Neural-network predictions for possibly hypothetical materials.

Within ML-r2SCAN+rVV10, rhombohedral ZnHgGe2Te4 (space group R-3m, no. 166) is found to have a reflectance (633 nm) of 57.8 %.

orthorhombic Mg6Fe5 (space group Immm, no. 71) was studied in ML-r²SCAN, where its reflectance (633 nm) equals 59.5 %.

Within ML-r²SCAN, orthorhombic MgRh4In3 (space group Cccm, no. 66) is found to have a reflectance (633 nm) of 53.9 %.

Within ML-r²SCAN, monoclinic Ta12V8Te10O15 (space group Cm, no. 8) is found to have a reflectance (633 nm) of 37.3 %.

tetragonal Ba3YFe7Ge7 (space group P4/mmm, no. 123) was studied in ML-r²SCAN, where its reflectance (633 nm) equals 46.5 %.

Within ML-r²SCAN, monoclinic Zr7ScFe12Pt4 (space group C2/m, no. 12) is found to have a reflectance (633 nm) of 58.7 %.

monoclinic Eu2Cu7Al3 (space group P2/m, no. 10) was studied in ML-r²SCAN, where its reflectance (633 nm) equals 65.4 %.

monoclinic BaMg6Co2Si2 (space group Cc, no. 9) was studied in ML-r²SCAN, where its reflectance (633 nm) equals 54.1 %.

cubic KZn13 (space group Fm-3c, no. 226) was studied in ML-r²SCAN, where its reflectance (633 nm) equals 70.7 %.

Within ML-r²SCAN, trigonal La2ZrAg3 (space group P-3m1, no. 164) is found to have a reflectance (633 nm) of 55.0 %.

Within ML-r²SCAN, tetragonal Ru2PdGa3 (space group P4/mmm, no. 123) is found to have a reflectance (633 nm) of 43.2 %.

monoclinic Mg3PtSr3 (space group C2/m, no. 12) was studied in ML-r²SCAN, where its reflectance (633 nm) equals 66.7 %.

trigonal Sr11In2TeAs9 (space group P-31m, no. 162) was studied in ML-r2SCAN+rVV10, where its reflectance (633 nm) equals 28.9 %.

Mg3PtGa3 (space group C2/m) was studied in ML-r²SCAN, where its reflectance (633 nm) equals 65.8 %.

Within ML-r²SCAN, hexagonal ScZrSnC (space group P63mc, no. 186) is found to have a reflectance (633 nm) of 52.3 %.

Within ML-r2SCAN+rVV10, monoclinic Ca2NaInAs (space group P21/m, no. 11) is found to have a reflectance (633 nm) of 42.4 %.

Within ML-r²SCAN, tetragonal LaPt4In5 (space group P4/mmm, no. 123) is found to have a reflectance (633 nm) of 56.8 %.

tetragonal ZrCoRh2 (space group P4/mmm, no. 123) was studied in ML-r²SCAN, where its reflectance (633 nm) equals 53.8 %.

Within ML-r2SCAN+rVV10, rhombohedral Ca2NbGe (space group R3m, no. 160) is found to have a reflectance (633 nm) of 46.8 %.

Within ML-r²SCAN, orthorhombic La2TiPt3 (space group Immm, no. 71) is found to have a reflectance (633 nm) of 53.0 %.

hexagonal Mg2Co3Ag (space group P63/mmc, no. 194) was studied in ML-r²SCAN, where its reflectance (633 nm) equals 61.4 %.

hexagonal BrPdBi (space group P-6m2, no. 187) was studied in ML-r2SCAN+rVV10, where its reflectance (633 nm) equals 41.8 %.

monoclinic Ta3Ga7 (space group C2/m, no. 12) was studied in ML-r²SCAN, where its reflectance (633 nm) equals 54.4 %.

triclinic HfZr8Nb7C16 (space group P-1, no. 2) was studied in ML-r²SCAN, where its reflectance (633 nm) equals 34.2 %.